Output of a DFT surrogate for materials that may not exist:

## RaNiAtO6 (C2), (101)-oriented surface, from the bulk band edges
ML-r²SCAN+U results
valence band maximum below the vacuum level: 5.91 eV

## ZrTiTc (P3m1)
ML-DFT (PBEsol) results
G-modulus: 52 GPa

## AgZnAl2 (P2/m)
ML-DFT (r2SCAN) results
intraband plasma frequency: 8.26 eV

## Ba2GaVO6 (Fm-3m), (110)-oriented surface
ML-DFT (r2SCAN) results
E_surf: 0.79 J m-2